These calculated values have been blurred a little, so none is exact

Within approximate HSE06, Sc occupying one Al site next to the N interstitial in wurtzite AlN is found to have a location of ε(0/-1) above the valence band edge of 2.32 eV. Substitutional Mg on the Si site complexed with substitutional vanadium on the Si site in 4H-silicon carbide in No. 186 was studied in approximate HSE06 (remark: at or just beyond a band edge in HSE06), where its transition level ε(−2/−3) measured from the VBM equals 3.48 eV. The first-neighbour pair formed by a single Sr atom replacing Hf and the H interstitial in monoclinic HfO2 was studied in approximate HSE06 (remark: the host may rearrange around Sr_Hf–H_i(+2); a lower state of Sr_Hf–H_i(+2) may be missing; the host may rearrange around Sr_Hf–H_i(+1)), where its location of ε(+2/+1) above the valence band edge equals -0.23 eV. Within approximate HSE06, Mg at a site normally held by Zr next to one Si atom in place of a host Zr atom in monoclinic ZrO2 (remark: some electrons of Mg_Zr–Si_Zr(-3) may be the host's own) is found to have a E(-2/-3) − E_VBM of 4.72 eV. Within approximate HSE06, a nearest-neighbor pair of a hydrogen interstitial and tungsten at a hafnium site in HfZrO4 in Pc (an ordered alloy) is found to have a ε(+3/+2) referenced to the valence band edge of 3.46 eV. Within approximate HSE06, a nearest-neighbor pair of iron on the gallium site and carbon substituting for gallium in wurtzite GaN is found to have a location of ε(+2/+1) above the valence band edge of 0.28 eV. Interstitial O as a nearest neighbour of Hf occupying one Ga site in β-Ga2O3 was studied in approximate HSE06, where its ε(+1/-1) − E_V equals 2.61 eV. An Al_Sc substitution paired with substitutional Zr on the Sc sublattice in cubic Sc2O3 in Ia-3 was studied in approximate HSE06, where its transition level above valence band (+1/0) equals 5.06 eV. A complex of germanium on the silicon site and a missing oxygen atom in quartz (SiO2) in P3221 was studied in approximate HSE06, where its position of the 0/-1 level above the VBM equals 7.25 eV. Within approximate HSE06, a C_O substitution in rutile SnO2 (remark: C_O(+4) may not be converged; the host may rearrange around C_O(+4)) is found to have a E(+4/+2) − E_VBM of 1.56 eV. A single N atom replacing O next to the Zn-on-Al substitution in α-Al2O3 in R-3c was studied in approximate HSE06, where its energy of the 0/-1 transition above the valence band top equals 1.86 eV.